Learned estimates of DFT results for known or invented materials (not first-principles results)

formula  space group  system  functional  remark  acceptor ionization energy (0/−) [eV]
CuGaS2  I-42d  substitutional Mg on the Ga site  ML-r2SCAN with HSE06 band edges  further charges may be stable  0.09
SrO  Fm-3m  substitutional N on the O site  ML-r2SCAN  further charges may be stable  2.54
Sr6Pd5O15  C2  substitutional N on the O site  ML-HSE06  further charges may be stable  1.19
Sr2Y2Se5  Pbam  Se monovacancy  ML-DD-RSH-CAM  further charges may be stable  2.99
C4H5ClN2O4  P21/c  N vacancy  ML-r2SCAN with HSE06 band edges  further charges may be stable  3.04
Mn2Cr2GaTeS5  Ibam  Mn monovacancy  ML-HSE06  further charges may be stable  0.53
SrAg2SiS4  I222  Li on Sr's site  ML-r2SCAN with HSE06 band edges  further charges may be stable  0.04
Ca2NF  R3m  H interstitial defect  ML-r2SCAN with HSE06 band edges  further charges may be stable  2.06
GeSe2  Fdd2  substitutional Co on the Ge site  ML-r2SCAN+rVV10 with HSE06 band edges  further charges may be stable  1.06
InAlO3  P63/mmc  Cl on O's site  ML-HSE06  further charges may be stable  4.22
Zn2AlO2P  Cmc2_1  Zn monovacancy  ML-HSE06  further charges may be stable  1.08
BaSrGeO4  P212121  interstitial O  ML-r2SCAN with HSE06 band edges  further charges may be stable  2.89
InGeSbO6  P312  substitutional F on the O site  ML-HSE06  further charges may be stable  3.72
H2MgCl4  Cmmm  interstitial Cl  ML-r2SCAN with HSE06 band edges  further charges may be stable  2.80
In4Sn3O12  P1  substitutional Al on the Sn site  ML-r2SCAN with HSE06 band edges  further charges may be stable  1.30
Zn2V2O7  P2_1/c  native vanadium interstitial  ML-HSE06  further charges may be stable  3.37